film of MgO(100) on NdBO3(100) by ML-r2SCAN+rVV10 (remark: this method failed a lab check) -> W_sep 0.87 J/m^2
amorphous Hf74Ta26 oxide by ML-r2SCAN+rVV10 (remark: a learned potential made the glass) -> formation energy E_f -3.54 eV atom⁻¹